# Properties predicted by machine learning for known or invented materials (not simulated directly)

[ML-r2SCAN] LiAu5Si (P4/mmm), (110) face: work function = 4.59 eV
[ML-r2SCAN] TiN/InP (100) interface: interface energy = 1.57 J/m²
[ML-r2SCAN] NaTh2Se3 (R-3m): bulk modulus = 55 GPa
[ML-HSE06+SOC] GaSb/In0.5Al0.5As0.3125Sb0.6875 heterojunction (substrate: GaSb(001)) (remark: this method failed a lab check): hole barrier from the first layer into the second = 0.31 eV
[ML-r2SCAN] Li5Ge3 (P63/mcm), Ge–Li antisite pair, charge: 0: energy to exchange two nearby atoms = 1.59 eV
[ML-r²SCAN and r²SCAN+rVV10] ScBiSbAsO8 (P21): static dielectric constant = 23.3
[ML-r²SCAN+rVV10] amorphous Ge45Se15Si9Te31 (remark: a learned potential made the glass): formation energy = 0.01 eV/atom
[ML-r2SCAN] Hf2Ta2Pb2C3 (R-3m): formation energy = -0.64 eV per atom
[ML-r²SCAN with HSE06 band edges] ErPt3/Cd2SeTe (110) interface (remark: this method failed a lab check; 4f levels left out): electron barrier = -0.14 eV
[ML-r²SCAN with HSE06 band edges] LaSi/c-BN (001) interface (remark: this method failed a lab check): electron barrier = 3.35 eV
[ML-r²SCAN+rVV10 with HSE06 band edges] monolayer MoS2 on TaS2 (remark: this method failed a lab check): electron barrier = 1.71 eV
[ML-r2SCAN] ScGa2/CdSe (10-10) interface: interface energy = -0.14 J/m²